Task: estimate the ML-r²SCAN result for amorphous Ti69Nb20La9Zr2 oxide (remark: a learned potential made the glass).
Answer: low-frequency dielectric constant 30.0

Task: estimate the ML-r²SCAN result for an O1 Pb3 Tc2(11$\bar{2}$0) slab (P$\bar{3}$m1, #164).
Answer: γ$_{surf}$ 0.46 J/m2

Task: estimate the ML-r2SCAN+rVV10 result for a neutral Na monovacancy in La2 Na1 Se3 (P$\bar{3}$m1, #164) (at the Na-rich extreme).
Answer: defect formation energy 1.49 eV

Task: estimate the ML-r²SCAN result for a Hf7 N1(11$\bar{2}$3) slab (R$\bar{3}$, #148).
Answer: vacuum work function 4.03 eV

Q: What does ML-r2SCAN+rVV10 give for Pt$_2$Si$_3$(0001) covered by Fe$_4$N(110) (remark: this method failed a lab check)?
A: The work of separation per unit area is 3.67 J/m2.

Q: What does ML-r2SCAN+rVV10 with HSE06 band edges give for H incorporated on the Te sublattice in Cd1 Te2 Zn1 (P$\bar{4}$m2, #115) (at the chemical potential limit most favorable to the defect) (remark: further charges may be stable)?
A: The E$_{form}$ (E$_F$ at midgap) is 1.98 eV.

Q: What does ML-DD-RSH-CAM give for Y incorporated on the Ba sublattice in Ba2 Mg1 O6 W1 (Fm$\bar{3}$m, #225) (remark: further charges may be stable)?
A: The charge-state transition level (0/+) referenced to the VBM is 4.55 eV.

Task: estimate the ML-r²SCAN result for a Hf$_5$Si$_3$/O-terminated diamond(110) Schottky contact.
Answer: interfacial energy -3.43 J/m2